ML estimates for materials that may not exist

HfNbAl2Si2 in #46; ML-r2SCAN; colour CIELAB (L*) 76.0
Sc4Al2Pd3AuS2 in #12; ML-r2SCAN; colour CIELAB (L*) 74.1
Sr2Ni3PtSn4 in #115; ML-r2SCAN; colour CIELAB (L*) 77.4
CaNi2In in Pmma; ML-r2SCAN; colour CIELAB (L*) 79.5
ZnNi2Ir in #160; ML-r2SCAN; colour CIELAB (L*) 84.1
ZrNi2Ge2 in #139; ML-r2SCAN; colour CIELAB (L*) 72.9
Ca2TaIr4P3 in #115; ML-r2SCAN; colour CIELAB (L*) 71.3
YRuIrZn2 in #119; ML-r2SCAN; colour CIELAB (L*) 79.7
Zr6Al3Sn2Ge4Rh6 in #1; ML-r2SCAN; colour CIELAB (L*) 76.5
SrZr3As4 in #194; ML-r2SCAN; colour CIELAB (L*) 66.4
ZrTaNb in Imma; ML-r2SCAN; colour CIELAB (L*) 82.2
BaGa3Pd in Pm-3m; ML-r2SCAN; colour CIELAB (L*) 82.6